Machine-learning estimates for known or invented materials.

## Rb₂NpSbTe₄ in Pc
ML-GW (G0W0@r2SCAN) results
estimated band gap: 1.21 eV

## Sr₂CaLa₂O₁₀ in Cmmm
ML-HSE06 results
estimated band gap: 4.10 eV

## AgZn2ScS4 in I-4
ML-HSE06 results
estimated band gap: 3.06 eV

## KLiPaSe₃ in Cmcm
ML-HSE06 results
estimated band gap: 2.48 eV

## Zr₄ScTi₄CSe₁₀ in P3̄m1
ML-HSE06 results
estimated band gap: 0.00 eV

## HIrO4 in Pc
ML-HSE06 results
estimated band gap: 0.79 eV

## Cd₂TiWO₆ in Cmcm
ML-HSE06 results
estimated band gap: 0.92 eV

## Cs5SiAs3 in Pnma
ML-HSE06 results
estimated band gap: 1.41 eV

## C₂₂H₁₆Cl₂LiN₈S₈ in P1̄
ML-HSE06 results
estimated band gap: 0.12 eV

## Cs3IO5 in Cmcm
ML-HSE06 results
estimated band gap: 3.93 eV

## LuGaTe₃ in R3m
ML-HSE06+D3 results
estimated band gap: 0.66 eV

## Y3AgIn2Te8 in I-42d
ML-HSE06 results
estimated band gap: 1.44 eV

## RbPbPS₄ in P2₁2₁2₁
ML-HSE06 results
estimated band gap: 3.30 eV

## NaSn₂O₄ in Pnma
ML-HSE06 results
estimated band gap: 0.00 eV

## BeZn₇In₈Sb₈S₈ in P1
ML-HSE06 results
estimated band gap: 0.86 eV

## Sm2Ti2O5S2 in I4/mmm
ML-HSE06 results
remark: 4f levels left out
estimated band gap: 1.92 eV

## KInBiSb₂P in Pnma
ML-G0W0 with spin-orbit coupling results
estimated band gap: 0.81 eV

## YAgOS in P4/nmm
ML-DD-RSH-CAM with spin-orbit coupling results
estimated band gap: 2.68 eV

## CsCuZnTe₂ in Pmc2₁
ML-HSE06 results
estimated band gap: 1.81 eV

## Zn₃RuO₄ in R3̄m
ML-HSE06 results
estimated band gap: 0.97 eV

## Bi2Ru2C8O9F16 in C2/m
ML-HSE06 results
estimated band gap: 3.33 eV

## Sr₃Ca₃Sb₂AsP in P1̄
ML-HSE06 results
estimated band gap: 1.76 eV

## MoTeS₂ in P6₃mc
ML-HSE06 results
estimated band gap: 0.41 eV

## TlSc₂F₇ in C2/m
ML-DD-RSH-CAM with spin-orbit coupling results
estimated band gap: 8.37 eV

## Ba₄Mg₈AsPd₈ in C2/m
ML-HSE06 results
estimated band gap: 0.00 eV

## NaAl₃Si₂F₁₈ in P3̄m1
ML-G0W0 with spin-orbit coupling results
estimated band gap: 11.26 eV

## LaCoZn₄ in F4̄3m
ML-HSE06 results
estimated band gap: 0.17 eV

## KSrPH₂O₅ in P4/mmm
ML-HSE06 results
estimated band gap: 6.69 eV

## Li₄Cu₂SbPS₈ in P4̄
ML-DD-r2SCANH with spin-orbit coupling results
estimated band gap: 2.75 eV

## Li₃Ag₄CuCd₄In₈S₂₀ in I4̄
ML-DD-r2SCANH with spin-orbit coupling results
estimated band gap: 1.81 eV

## KBaInWO₆ in F4̄3m
ML-HSE06 results
estimated band gap: 4.71 eV

## KSr₃BiO₆ in C2/c
ML-HSE06 results
estimated band gap: 3.42 eV